Surrogate-model predictions

* monoclinic HfO2, Li-on-Hf substitution directly beside one Cu atom in an interstitial position: surrogate HSE06 (remark: shallow levels aren't counted) location of ε(0/-1) above the valence band edge 1.56 eV
* Hf0.5Zr0.5O2 in hafnia's polar orthorhombic form, with Hf and Zr in alternate (001) planes, complex of a single Mn interstitial and a single In atom replacing Hf at nearest-neighbour separation: ML-estimated HSE06 (remark: shallow levels aren't counted) +5/+4 thermodynamic level (from VBM) 0.32 eV
* crystalline InGaZnO4, with Ga and Zn ordered in rows, As_O-Mg_Ga complex: ML-predicted HSE06 (remark: shallow levels aren't counted) depth of the +4/+2 level below the CBM 1.66 eV
* YOF (R-3m), Sb migration by the interstitial mechanism, rhombohedral, charge +5: ML-estimated r2SCAN migration barrier 3.04 eV
* 4H-SiC, +3 state of I(i): ML-predicted r2SCAN diffusion barrier 3.01 eV
* La2O3 (P-3m1), C(O) diffusing via V(O) with charge -2, hexagonal: ML-predicted r2SCAN migration barrier 2.19 eV
* wurtzite AlN, La substituting for Al adjacent to substitutional Fe on the Al site: ML-estimated HSE06 (remark: shallow levels aren't counted) transition level above valence band (0/-1) 3.37 eV
* β-Ga2O3, complex of sodium substituting for gallium and a Re_Ga substitution: ML-estimated HSE06 energy released by the reaction Na_Ga(-2) + Re_Ga(+1) → Na_Ga–Re_Ga(-1) 0.98 eV
* sinoite (Si2N2O), Al on Si's site next to Zn on Si's site: ML-HSE06 (remark: shallow levels aren't counted) position of the 0/-1 level above the VBM 1.01 eV
* rutile SnO2, Re_int with charge +1: surrogate r2SCAN kinetic barrier to long-range diffusion 1.58 eV
* Al2O3, interstitial Zn atom [0], corundum: estimated r2SCAN energy barrier for diffusion (excluding formation) 1.32 eV
* orthorhombic YF3, +4 state of Sn on interstitial sites: ML-r2SCAN migration enthalpy 2.17 eV
* h-BN (P63/mmc), nearest-neighbor pair of a missing boron atom and germanium in place of one boron atom: ML-HSE06 (remark: shallow levels aren't counted) transition level above valence band (-2/-3) 5.39 eV
* diamond, complex of Mg substituting for C and an extra, interstitial F atom: ML-estimated HSE06 (remark: shallow levels aren't counted) ε(0/-1) − E_V 1.85 eV
* zinc-blende InP (F-43m), As on P's site next to P on In's site: ML-HSE06 binding energy (positive if they attract) (Fermi level at mid-gap) 0.18 eV
* α-quartz SiO2, C_Si-K_Si complex: ML-HSE06 (remark: shallow levels aren't counted) transition level above valence band (0/-1) 2.03 eV
* SnO (P4/nmm), mobile interstitial I, q = -1, tetragonal: estimated r2SCAN migration barrier 0.42 eV
* wurtzite GaN, C in place of one Ga atom paired with a Ga interstitial: ML-predicted HSE06 (remark: shallow levels aren't counted) transition level above valence band (+4/+2) 0.95 eV
* anatase (TiO2), single Ca atom replacing Ti directly beside Ag substituting for Ti: ML-predicted HSE06 (remark: shallow levels aren't counted) thermodynamic +1/0 level above the valence band 0.78 eV
* zinc-blende GaAs, Se substituting for As next to an extra, interstitial Co atom: surrogate HSE06 (remark: shallow levels aren't counted) +2/0 transition level relative to the CBM (downward) 0.14 eV
* cubic GaP, Al_Ga-Al_Ga pair: estimated HSE06 energy released by the reaction Al_Ga(0) + Al_Ga(0) → Al_Ga–Al_Ga(0) -0.01 eV
* ZnSe (F-43m), -2 state of substitutional Be on the Zn sublattice diffusing with a Zn vacancy, zinc-blende: ML-predicted r2SCAN migration energy 1.49 eV
* molybdenite (MoS2) (P63/mmc), phosphorus at a molybdenum site paired with substitutional scandium on the molybdenum sublattice: ML-predicted HSE06 binding energy (positive if they attract) (P_Mo(-1) + Sc_Mo(-2) → P_Mo–Sc_Mo(-3)) -0.41 eV
* CaF2 (Fm-3m), interstitial N atoms [+3], fluorite-type: ML-r2SCAN migration energy 0.95 eV
* fluorite CeO2, nearest-neighbor pair of interstitial iron and a manganese atom occupying a cerium site: surrogate HSE06 (remark: shallow levels aren't counted) 0/-1 transition level relative to the CBM (downward) 0.97 eV
* diamond cubic Si, As on the Si site next to Ge substituting for Si: ML-predicted HSE06 energy gain upon As_Si(+1) + Ge_Si(0) → As_Si–Ge_Si(+1) -0.01 eV
* monoclinic ZrO2, Li at a Zr site paired with Zr on the O site: ML-predicted HSE06 (remark: shallow levels aren't counted) transition level for +3/+1 relative to the VBM 2.47 eV
* Ge (Fd-3m), Co_Ge–V_Ge complex [-1], diamond-cubic: ML-predicted r2SCAN energy barrier for diffusion (excluding formation) 1.04 eV
* wurtzite BeO, Li on Be's site next to Y on Be's site: surrogate HSE06 binding energy associated with Li_Be(-1) + Y_Be(+1) → Li_Be–Y_Be(0) 0.71 eV
* zinc-blende CdTe, Mo on the Cd sublattice as a nearest neighbour of P on the Te sublattice: ML-HSE06 binding energy (positive if they attract) (Mo_Cd(0) + P_Te(-1) → Mo_Cd–P_Te(-1)) 0.19 eV
* 2H-WSe2, nearest-neighbor pair of substitutional Sr on the W sublattice and Re substituting for W: surrogate HSE06 (remark: shallow levels aren't counted) 0/-1 level relative to the VBM 0.43 eV
* rutile GeO2, nearest-neighbour pair of C on the Ge sublattice and N occupying one O site: estimated HSE06 binding energy of the +5 complex 2.99 eV